Estimated by a model fitted to DFT

Task: estimate the estimated r²SCAN+rVV10 result for P4<sub>1</sub>32 Nb<sub>3</sub>Al<sub>2</sub>C (100) on top of Fm-3m CaTe (100) (remark: this method failed a lab check: work of separation).
Answer: work of separation 1.12 J/m²

Task: estimate the estimated r²SCAN+rVV10 result for Ce (111) on a polar orthorhombic hafnia-structured ZrO<sub>2</sub> (100) substrate (remark: this method failed a lab check: a work of adhesion's change between two substrates).
Answer: work of separation 2.06 J/m²

Q: What does estimated r²SCAN+rVV10 give for Fd-3m MgCu<sub>2</sub> (110) on top of P6<sub>3</sub>/mmc Ru (0001)?
A: The work of separation is 3.74 J/m².

Q: What does estimated r²SCAN+rVV10 give for Pm-3m Ni<sub>3</sub>Si (100) on top of P-6m2 MoP (10-10)?
A: The work of separation is 4.82 J/m².

Q: What does estimated r²SCAN+rVV10 give for P63/mmc Co(0001) on Cmcm SrSn(001)?
A: The work of separation is 1.86 J/m².

Task: estimate the estimated r²SCAN+rVV10 result for I4/mcm Co<sub>2</sub>B (211) on top of Fm-3m DyH<sub>2</sub> (111).
Answer: work of separation 2.65 J/m²

Q: What does estimated r²SCAN+rVV10 give for Pm-3m ScPt(110) on Pbcn Mo2C(010)?
A: The work of separation is 3.4 J/m².

Q: What does estimated r²SCAN+rVV10 give for Cmcm YGe<sub>3</sub> (010) on top of P4<sub>2</sub>/nmc ZrO<sub>2</sub> (001) (remark: this method failed a lab check: work of separation)?
A: The work of separation is 1.54 J/m².

Q: What does estimated r²SCAN+rVV10 give for P6<sub>3</sub>/mmc Ru (10-10) on top of Pnma Ir<sub>2</sub>Si (010)?
A: The work of separation is 5.06 J/m².

Q: What does estimated r²SCAN+rVV10 give for P63/m Si3N4(10-10) on Fddd RuGa2(111)?
A: The work of separation is 2.18 J/m².

Q: What does estimated r²SCAN+rVV10 give for Pnma SrRuO<sub>3</sub> (100) on top of P6<sub>3</sub>/mmc Nb<sub>2</sub>AlC (0001)?
A: The work of separation is 3.77 J/m².

Task: estimate the estimated r²SCAN+rVV10 result for Ccce AuSn4(010) on P41212 TeO2(101) (remark: this method failed a lab check: work of separation).
Answer: work of separation 0.44 J/m²

Q: What does estimated r²SCAN+rVV10 give for Fm-3m Ir2P(100) on Fm-3m Al(110)?
A: The work of separation is 5.68 J/m².

Task: estimate the estimated r²SCAN+rVV10 result for F-43m GaAs (110) on top of Pm-3m BaSnO<sub>3</sub> (100).
Answer: work of separation 1.03 J/m²

Q: What does estimated r²SCAN+rVV10 give for R-3m KLaTe2(01-12) on I-42d CuGaS2(101)?
A: The work of separation is 0.73 J/m².

Q: What does estimated r²SCAN+rVV10 give for Pm-3m SrHg (100) on top of I4mm Pb<sub>2</sub>ZrTiO<sub>6</sub> (110) [perovskite (100)] (remark: this method failed a lab check: work of separation)?
A: The work of separation is 2.35 J/m².

Task: estimate the estimated r²SCAN+rVV10 result for P6/mmm YbSi2(10-11) on R-3m CuAlO2(11-20) (remark: this method failed a lab check: work of separation).
Answer: work of separation 1.06 J/m²

Task: estimate the estimated r²SCAN+rVV10 result for Pnma PdSi (101) on top of Pnma Pt<sub>2</sub>Ge<sub>3</sub> (001).
Answer: work of separation 2.23 J/m²

Q: What does estimated r²SCAN+rVV10 give for Pm-3m VRh3(100) on P4/mmm FePd(101)?
A: The work of separation is 4.31 J/m².

Task: estimate the estimated r²SCAN+rVV10 result for I-42d MgGeP2(110) on P-6m2 GaSe(0001).
Answer: work of separation 0.21 J/m²

Q: What does estimated r²SCAN+rVV10 give for Fm-3m Ir<sub>2</sub>P (111) on top of Fm-3m KBr (100) (remark: this method failed a lab check: work of separation)?
A: The work of separation is 0.44 J/m².

Task: estimate the estimated r²SCAN+rVV10 result for Pnnm Zr<sub>2</sub>Se (100) on top of Pm-3n Nb<sub>3</sub>Sn (110).
Answer: work of separation 2.69 J/m²

Task: estimate the estimated r²SCAN+rVV10 result for Pmmn RuB<sub>2</sub> (110) on top of Im-3m Na (110).
Answer: work of separation 1.91 J/m²

Task: estimate the estimated r²SCAN+rVV10 result for Pm-3m YPt<sub>3</sub> (110) on top of Im-3m Ta (100).
Answer: work of separation 5.51 J/m²

Q: What does estimated r²SCAN+rVV10 give for AgMg(110) on Pd2Si(0001) (Fe2P structure) (remark: this method has passed no lab check, and failed one on pairs that react)?
A: The work of separation is 2.4 J/m².

Task: estimate the estimated r²SCAN+rVV10 result for P6<sub>3</sub>/mmc Pm (0001) on top of Fm-3m Co<sub>2</sub>MnGe (110).
Answer: work of separation 3.26 J/m²

Q: What does estimated r²SCAN+rVV10 give for I4/m Hf<sub>5</sub>Te<sub>4</sub> (110) on top of Fd-3m LaRh<sub>2</sub> (110)?
A: The work of separation is 2.54 J/m².

Q: What does estimated r²SCAN+rVV10 give for P6<sub>3</sub>/mmc Hf (0001) on top of Pnma SrZrO<sub>3</sub> (001) (remark: this method failed a lab check: work of separation)?
A: The work of separation is 2.49 J/m².

Q: What does estimated r²SCAN+rVV10 give for Fm-3m Co2FeAl(100) on P42/mnm TaO2(110)?
A: The work of separation is 2.21 J/m².

Q: What does estimated r²SCAN+rVV10 give for Pnma TiSi (110) on top of Pnma Ni<sub>3</sub>B (010)?
A: The work of separation is 4.74 J/m².

Task: estimate the estimated r²SCAN+rVV10 result for Pm-3m PdCu<sub>3</sub> (111) on top of P6<sub>3</sub>/mmc Ru (10-10).
Answer: work of separation 4.46 J/m²

Q: What does estimated r²SCAN+rVV10 give for R-3m RbNdO<sub>2</sub> (10-14) on top of F-43m ScAuSn (110)?
A: The work of separation is 1.04 J/m².